formula, theory, remark, electron injection barrier [eV]
ML WSi₂N₄ on an Au(111) electrode, ML-r²SCAN+rVV10 with HSE06 band edges, this method failed a lab check, 1.56
monolayer MoSSe (Se side down) on Ti3C2Cl2, ML-r²SCAN+rVV10 with HSE06 band edges, this method failed a lab check, 1.00